Neural-network predictions for materials that may not exist

[ML-DFT-r2SCAN] Mn₅Ge₇ (manganese germanide) [No. 107]: current spin polarisation P = 15 %
[ML-r2SCAN+rVV10 and r2SCAN] LiRbHPO₃ [No. 5]: magnitude of the piezoelectric charge constant under hydrostatic pressure = 0.43 pC/N
[ML-DFT-r2SCAN] Y₂Rh₃Ge₄ (yttrium rhodium germanide) [No. 14]: resistivity scaling figure of merit ρλ for the best axis = 20.7 ×10⁻¹⁶ Ω m²
[ML-DFT-r2SCAN] Al5As4P [C2]: magnitude of the piezoelectric charge constant under hydrostatic pressure = 0.07 pC/N
[ML-r2SCAN + spin-orbit coupling] C₁₉H₁₅HfO₂S [No. 2]: r2SCAN band gap with spin-orbit coupling = 2.20 eV
[ML-r2SCAN+rVV10] trigonal SiO₂(01-11) on a Cu₃NbSe₄(110) substrate: shortest interatomic distance across the interface = 1.84 Å
[ML-r2SCAN+rVV10] Ba₂NpSe₆ (barium neptunium selenide) [No. 137]: electron density-of-states effective mass = 4.3 m₀
[ML-DFT-r2SCAN] Ba₂TiIr₃N₄ (barium titanium iridium nitride) [No. 115]: cell volume per atom = 15.8 Å^3/atom
[ML-r2SCAN+U] NiMo₂O₇ (nickel molybdenum oxide) [No. 13]: highest phonon frequency ω_max = 962 cm^-1
[ML-DFT-HSE06] InAlTeO6 [P42nm]: predicted band-gap energy (incl. SOC) = 3.31 eV
[ML-DFT-r2SCAN] La-Mg-Sn compound La₂Mg₃Sn₄ [No. 64]: total density of states (TDOS) at EF = 0.420 per eV per atom
[ML-DFT-r2SCAN] KLiF₃ (potassium lithium fluoride) [No. 62]: transverse sound velocity = 2.71 km/s
[ML-r2SCAN+rVV10] KAu₂N₂I [No. 12]: valence-band density-of-states effective mass = 2.07 m₀
[ML-DFT-r2SCAN] Ca-La-Ir compound Ca₂La₃Ir₂ [No. 12]: cell volume per atom = 30.5 Å^3/atom
[ML-DFT-r2SCAN] HfTaMnZn [F-43m]: imaginary part of the interband dielectric function at 0.5 eV = 38.1
[ML-r2SCAN+rVV10] Sr(001) on TaSi2(0001) (C40 structure) (remark: this method failed a lab check): W_adh (upper limit 2 × metal surface energy) = 0.83 J m⁻²